Estimates for ideal, clean interfaces

* cubic PdAs₂ (110) deposited on rhombohedral KYS₂ (101̄4): estimated r2SCAN+rVV10 (remark: this method failed a lab check: work of separation) ideal work of separation 0.53 J/m^2
* cubic ZrC (100) deposited on rhombohedral CdCl₂ (0001): estimated r2SCAN+rVV10 (remark: this method failed a lab check: work of separation) ideal work of separation 0.45 J/m^2
* cubic NbIr₃ (111) deposited on tetragonal Gd₂BiO₂ (001): estimated r2SCAN+rVV10 ideal work of separation 3.41 J/m^2
* cubic Mo (100) deposited on orthorhombic LaAsTe (001): estimated r2SCAN+rVV10 (remark: this method failed a lab check: work of separation) ideal work of separation 2.21 J/m^2
* orthorhombic IrGe (001) deposited on tetragonal Gd₂BiO₂ (101): estimated r2SCAN+rVV10 ideal work of separation 1.65 J/m^2
* I4/mcm Ni2B(101) on P42/mnm SnO2(100): estimated r2SCAN+rVV10 (remark: this method failed a lab check: work of separation) ideal work of separation 2.08 J/m^2
* tetragonal CoSn₂ (100) deposited on cubic Cr₃Si (110): estimated r2SCAN+rVV10 ideal work of separation 3.78 J/m^2
* hexagonal YbSi₂ (101̄1) deposited on cubic Al (110): estimated r2SCAN+rVV10 ideal work of separation 1.46 J/m^2
* Li (110)/Sr-terminated SrZrO₃ (101): estimated r2SCAN+rVV10 (remark: this method failed a lab check: a work of adhesion's change between two substrates) ideal work of separation 0.9 J/m^2
* cubic Nb₃Te (100) deposited on tetragonal CaGeN₂ (110): estimated r2SCAN+rVV10 (remark: this method failed a lab check: work of separation) ideal work of separation 3.09 J/m^2
* Re (0001)/ZrN (001): estimated r2SCAN+rVV10 (remark: this method has passed no lab check, and failed one on pairs that react) ideal work of separation 3.12 J/m^2
* cubic Co (111) deposited on trigonal PtSe₂ (0001): estimated r2SCAN+rVV10 ideal work of separation 1.68 J/m^2